{"compound": "ordered CuGa0.5Al0.5SeTe", "space_group": "C2, no. 5", "system": "Va_Cu", "method": "ML-r2SCAN with HSE06 band edges", "remark": "further charges may be stable", "acceptor ionization energy (−1/0) [eV]": 0.04}
{"compound": "Ag2BeSnS4", "space_group": "I-4", "system": "Al on Sn's site", "method": "ML-r2SCAN with HSE06 band edges", "remark": "further charges may be stable", "acceptor ionization energy (−1/0) [eV]": 0.14}
{"compound": "Ag2MgGeS4", "space_group": "I-4, no. 82", "system": "In_Ge", "method": "ML-r2SCAN with HSE06 band edges", "remark": "further charges may be stable", "acceptor ionization energy (−1/0) [eV]": 0.40}
{"compound": "Ba2Ti4O9F2", "space_group": "C2/m", "system": "Al on Ti's site", "method": "ML-DD-RSH-CAM", "remark": "further charges may be stable", "acceptor ionization energy (−1/0) [eV]": 2.04}
{"compound": "VO(PO4)", "space_group": "Pnma, no. 62", "system": "Va_O", "method": "ML-r²SCAN", "remark": "further charges may be stable", "acceptor ionization energy (−1/0) [eV]": 2.75}
{"compound": "Li3ScF6", "space_group": "P2_1/c, no. 14", "system": "Va_F", "method": "ML-HSE", "remark": "further charges may be stable", "acceptor ionization energy (−1/0) [eV]": 8.69}
{"compound": "Pr2SnS5", "space_group": "Pbam, no. 55", "system": "N_S", "method": "ML-HSE", "remark": "further charges may be stable; 4f levels left out", "acceptor ionization energy (−1/0) [eV]": 0.44}
{"compound": "Ca5Sn2As6", "space_group": "Pbam, no. 55", "system": "Rh_Sn", "method": "ML-r2SCAN+rVV10 with HSE06 band edges", "remark": "further charges may be stable", "acceptor ionization energy (−1/0) [eV]": 0.33}
{"compound": "ZnP2", "space_group": "P2_1/c, no. 14", "system": "Co_P", "method": "ML-HSE", "remark": "further charges may be stable", "acceptor ionization energy (−1/0) [eV]": 0.88}
{"compound": "MgCO3", "space_group": "R-3c, no. 167", "system": "Cu_i", "method": "ML-HSE", "remark": "further charges may be stable", "acceptor ionization energy (−1/0) [eV]": 5.94}
{"compound": "Al2SiO5", "space_group": "Pnnm", "system": "C on O's site", "method": "ML-HSE", "remark": "further charges may be stable", "acceptor ionization energy (−1/0) [eV]": 3.56}
{"compound": "Tm2O3", "space_group": "Ia-3", "system": "O vacancy", "method": "ML-DD-RSH-CAM", "remark": "further charges may be stable; 4f levels left out", "acceptor ionization energy (−1/0) [eV]": 6.66}
{"compound": "Cs2GeSe3", "space_group": "P-1", "system": "As on Se's site", "method": "ML-r2SCAN+rVV10 with HSE06 band edges", "remark": "further charges may be stable", "acceptor ionization energy (−1/0) [eV]": 1.43}
{"compound": "BaSc2TeSe3", "space_group": "Cmcm", "system": "Se on Sc's site", "method": "ML-r2SCAN with HSE06 band edges", "remark": "further charges may be stable", "acceptor ionization energy (−1/0) [eV]": 0.54}
{"compound": "SrLaMgTaO6", "space_group": "Pc, no. 7", "system": "Co_Mg", "method": "ML-r2SCAN with HSE06 band edges", "remark": "further charges may be stable", "acceptor ionization energy (−1/0) [eV]": 4.66}
{"compound": "ordered Cd0.5Zn0.5Se", "space_group": "P-4m2, no. 115", "system": "Se_Zn", "method": "ML-DD-RSH-CAM", "remark": "further charges may be stable", "acceptor ionization energy (−1/0) [eV]": 1.96}
{"compound": "Ag2VO2(AsO4)", "space_group": "P-1", "system": "Ni on V's site", "method": "ML-r2SCAN with HSE06 band edges", "remark": "further charges may be stable", "acceptor ionization energy (−1/0) [eV]": 1.31}
{"compound": "Y6TeO12", "space_group": "R-3", "system": "N on Te's site", "method": "ML-r2SCAN with HSE06 band edges", "remark": "further charges may be stable", "acceptor ionization energy (−1/0) [eV]": 1.78}
{"compound": "K3NbSe4", "space_group": "Pnma, no. 62", "system": "Ni_Nb", "method": "ML-HSE", "remark": "further charges may be stable", "acceptor ionization energy (−1/0) [eV]": 1.03}
{"compound": "AcAgGeSeS2", "space_group": "Pmmn, no. 59", "system": "H_i", "method": "ML-r2SCAN with HSE06 band edges", "remark": "further charges may be stable", "acceptor ionization energy (−1/0) [eV]": 1.01}
{"compound": "CsY3F10", "space_group": "Fm-3m", "system": "interstitial F", "method": "ML-r2SCAN with HSE06 band edges", "remark": "further charges may be stable", "acceptor ionization energy (−1/0) [eV]": 2.10}
{"compound": "Cu2ZnGeTe4", "space_group": "I-4", "system": "Al on Ge's site", "method": "ML-r2SCAN+rVV10 with HSE06 band edges", "remark": "further charges may be stable", "acceptor ionization energy (−1/0) [eV]": 0.02}
{"compound": "GaNbO4", "space_group": "I4_1md, no. 109", "system": "Nb_Ga", "method": "ML-r2SCAN with HSE06 band edges", "remark": "further charges may be stable", "acceptor ionization energy (−1/0) [eV]": 3.42}
{"compound": "AlICl6", "space_group": "P21", "system": "Mn on Cl's site", "method": "ML-r2SCAN+rVV10 with HSE06 band edges", "remark": "further charges may be stable", "acceptor ionization energy (−1/0) [eV]": 2.24}
{"compound": "Sc2(ZrN2)3", "space_group": "R-3c, no. 167", "system": "La_N", "method": "ML-HSE", "remark": "further charges may be stable", "acceptor ionization energy (−1/0) [eV]": 1.86}
{"compound": "Ga4SiO8", "space_group": "C2/m, no. 12", "system": "Zr_Si", "method": "ML-DD-RSH-CAM", "remark": "further charges may be stable", "acceptor ionization energy (−1/0) [eV]": 6.12}
{"compound": "GaAl2Sb3", "space_group": "Cc, no. 9", "system": "C_Sb", "method": "ML-r2SCAN+rVV10 with HSE06 band edges", "remark": "further charges may be stable", "acceptor ionization energy (−1/0) [eV]": 0.02}
{"compound": "Sr6Pd5O15", "space_group": "C2, no. 5", "system": "H_i", "method": "ML-r2SCAN with HSE06 band edges", "remark": "further charges may be stable", "acceptor ionization energy (−1/0) [eV]": 1.99}
{"compound": "ordered CuGa0.5Al0.5SeS", "space_group": "C2, no. 5", "system": "Va_Cu", "method": "ML-HSE", "remark": "further charges may be stable", "acceptor ionization energy (−1/0) [eV]": 0.08}
{"compound": "Rb2PtHg", "space_group": "Fm-3m", "system": "Rb vacancy", "method": "ML-DD-RSH-CAM", "remark": "further charges may be stable", "acceptor ionization energy (−1/0) [eV]": 0.39}
{"compound": "Mg2GeS4", "space_group": "Pnma", "system": "Li on Mg's site", "method": "ML-r2SCAN with HSE06 band edges", "remark": "further charges may be stable", "acceptor ionization energy (−1/0) [eV]": 0.75}
{"compound": "Cu2MgSnSe3S", "space_group": "Cm, no. 8", "system": "Ir_Sn", "method": "ML-HSE", "remark": "further charges may be stable", "acceptor ionization energy (−1/0) [eV]": 0.82}